Neural-network predictions for known or invented materials:

hexagonal LaSbSiO$_6$ in P$\bar{6}$c2
functional: ML-r2SCAN, quasi-harmonic to first order
mean linear thermal expansion coefficient at 300 K from r2SCAN: 4 ×10⁻⁶ K⁻¹

trigonal Sr$_2$SnSe$_3$ in P$\bar{3}$m1
functional: ML-r2SCAN+rVV10
average electron effective mass: 0.3 m_e

triclinic N$_{12}$H$_{10}$ClF$_3$O$_3$ in P$\bar{1}$
functional: ML-r2SCAN+rVV10
average electron effective mass: 9 m_e

monoclinic Rh$_3$Pt$_4$Sb$_8$P$_6$ in P2/m, (170) slab
functional: ML-RPBE
E$_{ads}$(C) from RPBE: 3.6 eV

Sr2CeF8 in P6/mmm
functional: ML-r2SCAN
E$_f$: -3.9 eV atom⁻¹

amorphous Y80Ta20 oxide
functional: ML-r2SCAN with HSE06's shift
remark: a learned potential made the glass; this method failed a lab check
estimated Tauc band gap: 5.1 eV

amorphous SiO$_2$/HfO$_2$ gate stack with 75% Eu–25% Tl oxide dipole layer
functional: ML-r2SCAN
remark: a learned potential made the glass; this method failed a lab check; the HfO2 is largely crystalline
Vth change: -0.62 V

Mg0.375Cd0.125Zn0.5O/ZnO on ZnO(0001)
functional: ML-HSE06+SOC
remark: this method failed a lab check
band offset VBM(Mg$_{0.375}$Cd$_{0.125}$Zn$_{0.5}$O) − VBM(ZnO): -0.3 eV

trigonal SnSe$_2$(0001)/orthorhombic Ca$_3$Ti$_2$O$_7$(100)
functional: ML-r2SCAN+rVV10 with HSE06 band edges
band offset VBM(SnSe$_2$) − VBM(Ca$_3$Ti$_2$O$_7$): -0.3 eV

orthorhombic Rb$_2$Sr$_2$Ca$_2$S$_5$O$_{18}$ in Pnma, (010) slab, from the bulk band edges
functional: ML-HSE06
valence band maximum below the vacuum level: 7.2 eV

AuAl$_2$ on top of β-Ga$_2$O$_3$(001)
functional: ML-r2SCAN
interface energy per unit area: -1.7 J m⁻²

monoclinic RbZrF$_5$ in P2$_1$/c
functional: ML-PBE0
static relative permittivity: 8

amorphous Zn63Zr30La7 oxide
functional: ML-r2SCAN
remark: a learned potential made the glass
low-frequency dielectric constant: 18

triclinic TlBiH$_4$C$_3$O$_7$ in P$\bar{1}$
functional: ML-HSE06
high-frequency dielectric constant ε$_∞$: 3.1

FrSb3O6 in P41, (110) surface
functional: ML-RPBE
E$_{ads}$(N) from RPBE: 2.2 eV

monoclinic Zn$_3$GeTe$_2$F$_6$ in C2, T = 300 K
functional: ML-r2SCAN
lattice thermal conductivity κ$_{pure}$ of isotopically pure material: 1.4 W m-1 K-1